titanium(0001) (P6_3/mmc) on a chromium(100) (Fm-3m) substrate, lattice match 2 / ML-r2SCAN+rVV10 (remark: this method failed a lab check) / work of separation: 4.28 J/m^2
lithium(110) (Im-3m) on a barium calcium tungstate (001) (I4/m) substrate / ML-r2SCAN+rVV10 (remark: this method failed a lab check) / work of separation: 1.53 J/m^2
P-62m TaN(10-10) on P-3m1 Cu3Sb2(0001) / ML-r2SCAN+rVV10 (remark: this method failed a lab check) / work of separation: 2.51 J/m^2
silicon triboride (110) (Imma) on a sodium fluoride (100) (Fm-3m) substrate / ML-r2SCAN+rVV10 (remark: this method failed a lab check) / work of separation: 0.70 J/m^2
barium zinc fluoride (010) (Cmc2_1) on an yttrium borate (100) (Cmcm) substrate / ML-r2SCAN+rVV10 (remark: this method failed a lab check) / work of separation: 1.13 J/m^2
I-42d SiO2(101) on Fm-3m RbCl(100), fit 2 / ML-r2SCAN+rVV10 (remark: this method failed a lab check) / work of separation: 0.88 J/m^2
copper(100) (Fm-3m) on a silica(10-10) (P3_221) substrate / ML-r2SCAN+rVV10 (remark: this method failed a lab check) / work of separation: 2.05 J/m^2
I41/amd ScPO4(110) on Pna21 CdP2(100) / ML-r2SCAN+rVV10 (remark: this method failed a lab check) / work of separation: 0.38 J/m^2
P63/mmc NbSe2(0001) on Fddd SrN6(113) / ML-r2SCAN+rVV10 (remark: this method failed a lab check) / work of separation: 0.26 J/m^2
indium nitride (11-20) (P6_3mc) on a silver aluminum selenide (101) (I-42d) substrate, lattice match 2 / ML-r2SCAN+rVV10 (remark: this method failed a lab check) / work of separation: 1.14 J/m^2
copper diselenide (010) (Pnnm) on a strontium zirconate (100) (Pm-3m) substrate / ML-r2SCAN+rVV10 (remark: this method failed a lab check) / work of separation: 0.57 J/m^2
ditantalum silicide (101) (I4/mcm) on a ZrW2(110) (Fd-3m) substrate, lattice match 2 / ML-r2SCAN+rVV10 (remark: this method failed a lab check) / work of separation: 5.27 J/m^2
potassium zinc fluoride (100) (Pm-3m) on a diplatinum silicide (112) (I4/mmm) substrate / ML-r2SCAN+rVV10 (remark: this method failed a lab check) / work of separation: 0.79 J/m^2
Pnnm Zr2Se(010) on Pm-3m LuPt(100) / ML-r2SCAN+rVV10 (remark: this method failed a lab check) / work of separation: 3.13 J/m^2
F-43m ScPdSb(110) on P3221 SiO2(10-10) / ML-r2SCAN+rVV10 (remark: this method failed a lab check) / work of separation: 2.22 J/m^2
R-3 NiTiO3(0001) on F-43m GaAs(110) / ML-r2SCAN+rVV10 (remark: this method failed a lab check) / work of separation: 0.75 J/m^2